At the ML-r2SCAN+U level, the yttrium tin niobium oxide YSnNbO6 in C2/c (at 300 kelvin) shows a C_V per unit volume of 2.43 MJ/(m³ K). At the ML-HSE06 level, BaRaNi2F8 in P-1 shows an index of refraction of 1.547.